These calculated values have been blurred a little, so none is exact.

In the case of a silver substitutional (Ag<sub>Si</sub>) in Si, the transition level below conduction band (0/-1) from approximate HSE06 is about 0.4 eV.
Density functional theory with approximate HSE06 puts the transition level below conduction band (+1/0) for Mg on Al's site next to interstitial H in θ-Al2O3 (C2/m) at about 6.78 eV.
Estimated transition level below conduction band (+3/+1) for Ge on Si's site next to a vacancy of N in beta-Si3N4 (P63/m) (approximate HSE06): 5.5 eV.
Result for F on O's site next to a vacancy of Mg in MgO (Fm-3m), approximate HSE06 level, transition level below conduction band (+1/0): about 6.1 eV.
This section concerns substitutional yttrium on the zirconium site adjacent to hydrogen at an interstitial site (Y<sub>Zr</sub>–H<sub>i</sub>) in ZrSiO<sub>4</sub> (#141), whose transition level below conduction band (0/-2) in approximate HSE06 is 1.75 eV.
Approximate HSE06 puts the transition level below conduction band (+4/+2) for substitutional carbon on the nitrogen site adjacent to a silicon antisite on the nitrogen site (C<sub>N</sub>–Si<sub>N</sub>) in beta-Si<sub>3</sub>N<sub>4</sub> (#176) (remark: the host may rearrange around C_N–Si_N(+4); C_N–Si_N(+4) may not be converged; the host may rearrange around C_N–Si_N(+2)) at about 5.20 eV.
Q: What is the approximate HSE06 transition level below conduction band (+5/+4) for substitutional carbon on the nitrogen site (C<sub>N</sub>) in AlN (remark: C_N(+5) may not be converged; C_N(+4) may not be converged)? A: about 5.73 eV.
For reference, the approximate HSE06 transition level below conduction band (0/-1) for substitutional sodium on the magnesium site adjacent to a magnesium vacancy (Na<sub>Mg</sub>–V<sub>Mg</sub>) in MgO is 6.1 eV.
Our approximate HSE06 estimate of the transition level below conduction band (+2/+1) for substitutional yttrium on the hafnium site adjacent to an oxygen vacancy (Y<sub>Hf</sub>–V<sub>O</sub>) in HfO<sub>2</sub> (#29) is 5.9 eV.
For substitutional zirconium on the aluminum site adjacent to hydrogen at an interstitial site (Zr<sub>Al</sub>–H<sub>i</sub>) in alpha-Al<sub>2</sub>O<sub>3</sub>, approximate HSE06 gives the transition level below conduction band (-1/-2) as about 0.0 eV.
The entry for substitutional phosphorus on the silicon site adjacent to hydrogen at an interstitial site (P<sub>Si</sub>–H<sub>i</sub>) in Si<sub>2</sub>N<sub>2</sub>O (#36) (remark: some electrons of P_Si–H_i(-4) may be the host's own; P_Si–H_i(-4) may not be converged; the host may rearrange around P_Si–H_i(-4)) records the approximate HSE06 transition level below conduction band (-2/-4) as about 0.2 eV.
